Estimates, from a fitted model

Columns: ML-estimated band-gap energy [eV]; ML-estimated melting point [K]; ML-estimated thermal conductivity [W/(m K)]; ML-estimated electronic dielectric constant
B2 Ba6 Sb8 Sr3 | 0.81 1400 0.90 9
Zn$_{0.9}$Hg$_{0.1}$S | 2.86 1700 3.35 5.3
Al2 Na2 S6 Sn1 | 2.87 980 1.33 4.1
Al4SnS7 | 3.38 1300 1.49 5.2
Sc0.94Al0.06InAg2O4 | 2.88 1700 4.22 4.9
TiBr$_{0.15}$Cl$_{2.85}$ | 1.83 710 1.25 3.6
Cs$_{2}$AgBiBr$_{5.75}$I$_{0.25}$ | 2.18 810 0.320 4.8
CoAl5Te8 | 1.28 1200 1.55 7.9